| formula | symmetry | case | functional | remark | result |
|---|---|---|---|---|---|
| tetragonal WSnCu6S8 | No. 115 | Vac_Cu | ML-HSE06 hybrid DFT | further charges may be stable | charge-state transition level (0/-) referenced to the VBM 0.08 eV |
| monolayer TiS3 on Rh(100) | - | - | ML-r2SCAN+rVV10 with HSE06 band edges | this method failed a lab check | n-SBH 0.12 eV |
| Ag2PrSbSe4 | Cm | - | ML-HSE06 hybrid DFT | 4f levels left out | estimated bandgap energy 0.86 eV |
| Cd7Mg4MnO12 | P3m1 | (10-11) surface | ML-r2SCAN meta-GGA | - | surface energy γ 0.96 J m-2 |